# Properties predicted by machine learning for possibly hypothetical materials (not first-principles results)

[ML-r2SCAN] F6 Li1 Ru1 (R-3): saturation magnetization = 0.01 T
[ML-r2SCAN] NiPt2Ir9 (P4/mmm): saturation magnetization = 0.08 T
[ML-r²SCAN+U] Co3(AsO4)2 (Cmce): saturation magnetization = 0.00 T
[ML-r²SCAN+U+rVV10] ilmenite MgIrO3: saturation magnetization = 0.08 T
[ML-r²SCAN+rVV10] Cu1 Sc2 Se4 (Fd-3m): saturation magnetization = 0.03 T
[ML-r2SCAN] Ce1 F6 K2 (P4_2/mnm): saturation magnetization = 0.06 T
[ML-r²SCAN+U+rVV10] Al2 Cu1 F4 O2 (P-1): saturation magnetization = 0.01 T
[ML-r2SCAN] Au1 Co1 Fe2 Pt4 (P4mm): saturation magnetization = 0.99 T